Approximate values: calculated results with some random noise added.

In this work, the migration barrier (in all three dimensions) for interstitial hydrogen (H_i) diffusion in fcc copper (Fm-3m, No. 225) at the approximate r2SCAN meta-GGA level is 0.5 eV.
What does approximate HSE06 hybrid DFT give for the migration barrier (within the (0 0 1) plane) of interstitial gold (Au_i) diffusion in wurtzite gallium(III) nitride (P63mc, No. 186, singly positive)? 0.6 eV.
We report the approximate HSE06 hybrid DFT migration barrier (in all three dimensions) for interstitial bromine (Br_i) diffusion in zinc-blende gallium(III) arsenide (F-43m, No. 216, singly negative) as 0.7 eV.
The approximate r2SCAN meta-GGA functional places the migration barrier (within the (0 0 1) plane) for vacancy-mediated cobalt diffusion on the tantalum sublattice in WC-type tantalum mononitride (P-6m2, No. 187) at about 2.5 eV.
Within the approximate r2SCAN meta-GGA approximation, the migration barrier (within the (0 0 1) plane) for interstitial bromine (Br_i) diffusion in rhombohedral yttrium oxyfluoride (R-3m, No. 166, singly negative) (remark: In r2SCAN a form with the displaced host atom further from the guest, or the host further rearranged, lies up to 0.3 eV below the lowest compact form) takes the value 0.3 eV.
According to approximate r2SCAN meta-GGA, the migration barrier (in all three dimensions) for Na migration by the vacancy mechanism in ZnTe (F-43m, zinc-blende, on Zn's site, paired with a vacancy of Zn, charge -3) (remark: The guest and the vacancy have formal charges of one sign, so they may repel, and be kept together only by the definition; In r2SCAN a form with the empty site further from the guest, or the host further rearranged, lies up to 0.2 eV below the lowest compact form) equals 1.3 eV.
Method: approximate r2SCAN meta-GGA; property: migration barrier (along [0 1 0]); structure: interstitial chlorine (Cl_i) diffusion in θ-aluminium oxide (C2/m, No. 12, singly positive); value: about 0.18 eV.
The approximate r2SCAN meta-GGA prediction for the migration barrier (within the (0 0 1) plane) of interstitial carbon (C_i) diffusion in hexagonal boron nitride (P63/mmc, No. 194, net charge 0, unpaired electrons: 2) is about 0.31 eV.
For the migration barrier (in all three dimensions) of Pt migration by the interstitial mechanism in ZnSe (F-43m, zinc-blende, charge 0), approximate HSE06 hybrid DFT yields 0.3 eV.
This section concerns interstitial hydrogen (H_i) diffusion in hexagonal boron nitride (P63/mmc, No. 194, singly negative), whose migration barrier (within the (0 0 1) plane) in approximate r2SCAN meta-GGA is about 0.34 eV.
In approximate r2SCAN meta-GGA, the migration barrier (in all three dimensions) associated with vacancy-mediated gallium diffusion on the zirconium sublattice in rock-salt zirconium mononitride (Fm-3m, No. 225) (remark: The lowest form has the vacancy as far from the guest as the definition allows, so they may repel, and be kept together only by the definition) is 3.44 eV.
Our approximate r2SCAN meta-GGA estimate of the migration barrier (along [0 0 1]) for interstitial hydrogen (H_i) diffusion in polar orthorhombic hafnium dioxide (Pca21, No. 29, singly positive) is 1.2 eV.
